Estimated by a model fitted to DFT

When silver hopping between interstitial positions in Cu2O (space group Pn-3m, no. 224) (cuprite, charge state +1) is calculated with surrogate HSE06 hybrid DFT, the migration barrier is 0.3 eV. When the (V_Hf–V_Hf) defect complex in m-HfO2 is calculated with ML-predicted HSE06 hybrid DFT (remark: shallow levels aren't counted), the charge-state transition level (-4/-3) referenced to the VBM is 2.26 eV. When Ge on Ga's site next to Mg on In's site in CuAu-I ordered InGaAs2 (space group P-4m2) (an ordered alloy) is calculated with ML-estimated HSE06 hybrid DFT, the complex binding energy for Fermi energy at mid-gap (energy cost of separating the pair) is 0.26 eV. We ran ML-estimated HSE06 hybrid DFT on the (F_i–Na_i) defect complex in quartz (SiO2) (space group P3_221, no. 154) and found that its complex binding energy for F_i′ + Na_i^• → (F_i–Na_i)^× (energy cost of separating the pair) is 1.41 eV. We ran ML-predicted HSE06 hybrid DFT on the (Ge_In–Ti_In) defect complex in InP and found that its complex binding energy for Ge_In^• + Ti_In^• → (Ge_In–Ti_In)^•• (energy cost of separating the pair) is -0.29 eV. When the (Fe_Al–Na_i) defect complex in sapphire (Al2O3) is calculated with surrogate HSE06 hybrid DFT (remark: shallow levels aren't counted), the charge-state transition level (+1/+2) under the CBM is 7.4 eV. When Sc on Ga's site next to Sr on Ga's site in wurtzite GaN (space group P63mc) is calculated with ML-estimated HSE06 hybrid DFT (remark: shallow levels aren't counted), the charge-state transition level (0/+1) referenced to the VBM is 0.29 eV. We ran ML-estimated HSE06 hybrid DFT on the (Mg_Si–Fe_i) defect complex in 4H-SiC and found that its complex binding energy for Mg_Si^× + Fe_i^• → (Mg_Si–Fe_i)^• (energy cost of separating the pair) is 1.82 eV. We ran estimated HSE06 hybrid DFT on the (Ni_B–H_i) defect complex in c-BN and found that its complex binding energy for Ni_B′ + H_i′ → (Ni_B–H_i)′′ (energy cost of separating the pair) is 1.89 eV. When Cd on Si's site next to a vacancy of N in Si2N2O (space group Cmc21) is calculated with ML-predicted HSE06 hybrid DFT (remark: shallow levels aren't counted), the charge-state transition level (-1/0) referenced to the VBM is 1.49 eV. When Mg on Al's site next to N on Al's site in wurtzite AlN (space group P63mc) is calculated with ML-HSE06 hybrid DFT, the complex binding energy for Mg_Al′ + N_Al^× → (Mg_Al–N_Al)′ (energy cost of separating the pair) is 0.45 eV. When the (Na_In–Ti_In) defect complex in InGaZnO4 (space group P2/m, no. 10) (ordered mixed crystal) is calculated with ML-HSE06 hybrid DFT (remark: shallow levels aren't counted), the charge-state transition level (0/+1) under the CBM is 2.72 eV.